Machine-learning estimates, not calculations

crystal; symmetry; case; theory; remark; E(0/−) - E_VBM [eV]
beta-Si3N4; P63/m; Ge on Si's site next to interstitial C; surrogate HSE06 hybrid DFT; shallow levels aren't counted; 3.51